Estimates, from a fitted model

# ML-estimated longitudinal sound velocity [m/s]; ML-estimated θ_D [K]; ML-estimated linear thermal expansion coefficient [10⁻⁶/K]
lithium bismuth iodide Li₂BiI₅: 2252, 135, 33.1
KCs₄GeAs₃: 2458, 126, 29.9
Ba3La2Te3O12: 3947, 265, 14.6
Sm₆ScVS₃O₂₂: 5532, 402, 7.8
K4BaSO6: 4257, 287, 27.6
sodium potassium iodide Na₀.₂₅K₀.₇₅I: 2583, 135, 41.7
Ca2.99Fe1.89Co0.01Ge3Rh0.11O12 [Ia-3d]: 7254, 600, 7.1
strontium beryllium antimonide SrBe₂Sb₂: 4488, 297, 12.2